Approximate values: calculated results with some random noise added.

The metastable trap depth E$_c$ − E$_t$ (+3/+2) obtained with approximate DFT-HSE06 for the $\mathrm{Sc_{Ga}}$–$\mathrm{C_{N}}$ pair in GaN is about 2.44 eV.
Next is the $\mathrm{Si_{Ge}}$–$\mathrm{As_{Ge}}$ pair in tetragonal GeO$_2$, where approximate DFT-HSE06 puts the metastable trap depth E$_c$ − E$_t$ (+1/0) at 0.1 eV.
With approximate DFT-HSE06, the metastable trap depth E$_c$ − E$_t$ (+1/0) for O on N's site next to O on N's site in wurtzite AlN (P63mc) is 1.89 eV.
The metastable trap depth E$_c$ − E$_t$ (+1/0) that approximate DFT-HSE06 assigns to the $\mathrm{V_{O}}$–$\mathrm{S_{O}}$ pair in alpha-quartz SiO$_2$ is 5.52 eV.
Going by approximate DFT-HSE06, the metastable trap depth E$_c$ − E$_t$ (0/-1) for La on Hf's site next to interstitial Cu in monoclinic HfO2 (P21/c) should be 0.88 eV.
Approximate DFT-HSE06 predicts the metastable trap depth E$_c$ − E$_t$ (0/-1) for the $\mathrm{H_{i}}$–$\mathrm{Y_{Al}}$ pair in AlN to be 3.2 eV.
In this work, the metastable trap depth E$_c$ − E$_t$ (+3/+2) for Zr on Ga's site next to a vacancy of O in beta-Ga2O3 (C2/m) (remark: Zr_Ga–v_O(+3) has rearranged away from the named sites) at the approximate DFT-HSE06 level is 0.56 eV.
